Estimates for ideal, clean interfaces

Task: estimate the surrogate r2SCAN+rVV10 result for a film of Ta (110) on orthorhombic perovskite-type NaTaO₃ (010) (remark: this method failed a lab check: a work of adhesion's change between two substrates).
Answer: work of separation (WoS) 1.32 J m-2

Q: What does surrogate r2SCAN+rVV10 give for Pm-3m TmIn3(110) on Fm-3m La(111)?
A: The work of interfacial separation is 2.18 J m-2.

Task: estimate the surrogate r2SCAN+rVV10 result for cubic BaMoO₃ (100)/cubic MgAl₂O₄ (100) (remark: this method failed a lab check: work of separation).
Answer: work of interfacial separation 2.21 J m-2

Q: What does surrogate r2SCAN+rVV10 give for tetragonal Ta₄N₅ (001)/β-CdUO₄ (010) (remark: this method failed a lab check: work of separation)?
A: The work of interfacial separation is 2.48 J m-2.

Task: estimate the surrogate r2SCAN+rVV10 result for cubic TiC (100)/TiSi₂ (001) (Cmcm).
Answer: work of interfacial separation 2.35 J m-2

Task: estimate the surrogate r2SCAN+rVV10 result for P4/mbm Nb3Si2(111) on I4/mmm In(101).
Answer: work of interfacial separation 2.56 J m-2

Q: What does surrogate r2SCAN+rVV10 give for cubic Nb₃Sn (100)/rock-salt InTe (111)?
A: The work of interfacial separation is 2.38 J m-2.

Task: estimate the surrogate r2SCAN+rVV10 result for bcc K (110)/cubic LuMg (110).
Answer: work of interfacial separation 0.71 J m-2

Task: estimate the surrogate r2SCAN+rVV10 result for I4/mmm Sr2ZnN2(001) on P63mc ZnO(10-10).
Answer: work of interfacial separation 1.28 J m-2

Q: What does surrogate r2SCAN+rVV10 give for cubic LaCd (110)/cubic SiGe (110) (remark: this method failed a lab check: work of separation)?
A: The work of interfacial separation is 2.47 J m-2.

Task: estimate the surrogate r2SCAN+rVV10 result for a film of Ba (110) on orthorhombic perovskite-type LaGaO₃ (010) (remark: this method failed a lab check: a work of adhesion's change between two substrates).
Answer: work of separation (WoS) 2.93 J m-2

Q: What does surrogate r2SCAN+rVV10 give for rhombohedral Ti₅Al₂C₃ (0001)/D022 NbGa₃ (112)?
A: The work of interfacial separation is 3.91 J m-2.